Estimates for ideal, clean interfaces

Calculations on a Pbcn W2C(111)/Fm-3m PaN(100) junction with ML-estimated r2SCAN+rVV10 yield a work of separation of 3.51 J/m².
With ML-estimated r2SCAN+rVV10, we obtain for a Fm-3m Cu(111)/Pm-3m TbHg(111) junction a work of separation of 2.38 J/m².
Calculations on Cmcm TiSi2(010) on Pnma ZrPtGe(100) with ML-estimated r2SCAN+rVV10 yield a work of separation of 3.65 J/m².
With ML-estimated r2SCAN+rVV10, we obtain for a P63/mmc AlTi4N3(0001)/P63/mmc Tc(10-11) junction a work of separation of 5.81 J/m².
Calculations on a Pm-3m LaCd(100)/Fm-3m KI(100) junction with ML-estimated r2SCAN+rVV10 (remark: this method failed a lab check: work of separation) yield a work of separation of 0.37 J/m².
Calculations on a Pnma Sr2Si(001)/F-43m GaAs(100) junction with ML-estimated r2SCAN+rVV10 yield a work of separation of 1.44 J/m².
Calculations on a Pm-3m TaIr3(111)/Fddd TiSi2(010) junction with ML-estimated r2SCAN+rVV10 yield a work of separation of 4.55 J/m².
Calculations on a P213 RuSi(110)/Immm LiC(101) junction with ML-estimated r2SCAN+rVV10 yield a work of separation of 1.37 J/m².
Calculations on an I4/mmm ZrH2(101)/P-62m TaN(10-10) junction with ML-estimated r2SCAN+rVV10 yield a work of separation of 3.38 J/m².
With ML-estimated r2SCAN+rVV10, we obtain for a Pa-3 PdSb2(100)/P63/mmc PtSn(10-11) junction a work of separation of 1.81 J/m².
With ML-estimated r2SCAN+rVV10, we obtain for a P-6m2 LiPd(10-10)/P-31c Ti6O(0001) junction a work of separation of 4.17 J/m².
Calculations on P63/m Nb3Se4(10-10) on Pm-3m NbO(110) with ML-estimated r2SCAN+rVV10 yield a work of separation of 1.4 J/m².
With ML-estimated r2SCAN+rVV10, we obtain for Pm-3m YZn(110) on Pa-3 MgTe2(110) (remark: this method failed a lab check: work of separation) a work of separation of 2.1 J/m².
With ML-estimated r2SCAN+rVV10, we obtain for Bi(0001) on O-ended PtCoO2(0001) (delafossite structure) (remark: this method has passed no lab check, and failed one on pairs that react) a work of separation of 1.51 J/m².
Calculations on Fd-3m La2Hf2O7(110) on Pnma CaTiO3(100) with ML-estimated r2SCAN+rVV10 yield a work of separation of 1.03 J/m².
Calculations on an I-42d ZnCN2(110)/P-62m SrAs(10-10) junction with ML-estimated r2SCAN+rVV10 yield a work of separation of 0.93 J/m².
Calculations on I4122 CdAs2(100) on F-43m InSb(111)B with ML-estimated r2SCAN+rVV10 yield a work of separation of 0.94 J/m².
With ML-estimated r2SCAN+rVV10, we obtain for a Pm-3m Po(100)/Pm-3m HfIr3(111) junction a work of separation of 2.22 J/m².
With ML-estimated r2SCAN+rVV10, we obtain for a Fm-3m Ir(111)/P63/mcm Zr5Ge3(0001) junction a work of separation of 4.22 J/m².
Calculations on Pm-3m PrCd(111) on P4/nmm BiOBr(001) with ML-estimated r2SCAN+rVV10 (remark: this method failed a lab check: work of separation) yield a work of separation of 1.11 J/m².
With ML-estimated r2SCAN+rVV10, we obtain for a F-43m TiPtSn(110)/P42/mnm GeO2(110) junction a work of separation of 1.88 J/m².
Calculations on a Pnma Ni3B(011)/C2/m Ni3Sn4(100) junction with ML-estimated r2SCAN+rVV10 yield a work of separation of 4.12 J/m².
Calculations on a Pa-3 CuS2(110)/F-43m CdS(110) junction with ML-estimated r2SCAN+rVV10 (remark: this method failed a lab check: work of separation) yield a work of separation of 0.93 J/m².
With ML-estimated r2SCAN+rVV10, we obtain for Fm-3m YN(100) on Cmcm CsCuO(100) a work of separation of 0.8 J/m².
With ML-estimated r2SCAN+rVV10, we obtain for Im-3m Cr(110) on F-43m ZnTe(111)B (remark: this method failed a lab check: work of separation) a work of separation of 1.73 J/m².
Calculations on a Pnma NiSi(011)/P21/c Ba3P14(010) junction with ML-estimated r2SCAN+rVV10 (remark: this method failed a lab check: work of separation) yield a work of separation of 1.04 J/m².
Calculations on a Cmcm ScGe(010)/Fd-3m Si(110) junction with ML-estimated r2SCAN+rVV10 (remark: this method failed a lab check: work of separation) yield a work of separation of 2.04 J/m².
With ML-estimated r2SCAN+rVV10, we obtain for O-ended PdCoO2(0001) with a Be(0001) overlayer (remark: this method has passed no lab check, and failed one on pairs that react) a work of separation of 3.67 J/m².
Calculations on Sb2O3(100) with a CuAu(101) overlayer with ML-estimated r2SCAN+rVV10 (remark: this method failed a lab check: a work of adhesion's change between two substrates) yield a work of separation of 0.47 J/m².
With ML-estimated r2SCAN+rVV10, we obtain for an I4/mcm KN3(001)/Pnma GeS(100) junction a work of separation of 0.22 J/m².
With ML-estimated r2SCAN+rVV10, we obtain for an I4/mmm WSi2(001)/I4/mmm Ba4As2O(001) junction (remark: this method failed a lab check: work of separation) a work of separation of 1.19 J/m².
Calculations on a Pm-3m NbO(100)/Cmc21 Sr2Nb2O7(010) junction with ML-estimated r2SCAN+rVV10 (remark: this method failed a lab check: work of separation) yield a work of separation of 2.15 J/m².